Task: estimate the ML-r2SCAN meta-GGA result for a-GeGaZnZrO$_{x}$ (Ge:Ga:Zn:Zr = 38:26:24:12) (remark: a learned potential made the glass).
Answer: ε$_{s}$ 12

Q: What does ML-r2SCAN meta-GGA give for amorphous In48S52 (remark: a learned potential made the glass)?
A: The ε$_{s}$ is 18.

Task: estimate the ML-r2SCAN meta-GGA result for a-Al-Si-O-N (cation ratio Al:Si = 60:40, N/(N+O) = 0.37) (remark: a learned potential made the glass).
Answer: ε$_{s}$ 8

Task: estimate the ML-r2SCAN meta-GGA result for a-Ag–Ga–Sb–Te (13 at.% Ag, 4 at.% Ga, 30 at.% Sb and 53 at.% Te) (remark: a learned potential made the glass).
Answer: ε$_{s}$ 39